Short answer: ML-estimated volume modulus of Re7B2.97C0.03 is 440 GPa.
Cs2As0.15Sb0.85S's room-temperature ML-estimated band gap is 1.6 eV.